Approximate values: calculated results with some random noise added.

The approximate r2SCAN (VASP, relaxed, k points: 4) value of the E_seg relative to the bulk for the amorphous Ti₀.₅₀(Si,Ge)0.50 contact to Si₀.₅Ge₀.₅ with Si replaced by P at film site 3 (sample 17, neighbouring atoms 3 Ti, 1 Ge and 2 Si) is about -0.8 eV.
According to approximate HSE06, the migration energy along [0 0 1] for chromium diffusing interstitially in rutile SnO₂ (P4₂/mnm, tetragonal, +3 charge state, unpaired electrons: 3) (remark: By the program's test, r2SCAN's top is a crossing of two electronic states, and not a smooth saddle) equals about 1.40 eV.
Entry for tungsten diffusing interstitially in hexagonal La₂O₃ (P3̄m1, trigonal, +2 charge state): approximate r2SCAN migration energy in the (0 0 1) plane = about 1.91 eV.
Estimated (+1/0) thermodynamic transition level above the valence band edge for Mg on Zn's site next to Sn on Zn's site in wurtzite ZnO (P63mc) (remark: at or just beyond a band edge in HSE06) (approximate HSE06): 2.58 eV.
With exchange and correlation described by approximate HSE06 + SOC, the E_seg relative to the bulk for the arsenic dopant replacing silicon at site 2 of atomic plane 2 (coordinated by 4 Si) at the interface between silicon and amorphous Mo₀.₃₃Si₀.₆₇, sample 1 is about -0.89 eV.
For the change in electron Schottky barrier height of carbon incorporated interstitially in an amorphous Hf₀.₅₀Si₀.₅₀ film contacting Si (site 2 of sample 3, with 3 hafnium and 4 silicon neighbors) (remark: the film changed), approximate HSE06 + SOC yields about 0.22 eV.
Based on approximate r2SCAN with HSE06 band edges, the Schottky barrier Φn for TiSe deposited on GaAs(001) (remark: this method failed its lab check) is estimated at about 0.5 eV.
